Properties predicted by machine learning for known or invented materials (not simulated directly).

| Crystal | Functional | Interfacial energy σ [J/m²] |
|---|---|---|
| interface between HfAl3 and ZnO(10-10) | ML-r²SCAN | -2.36 |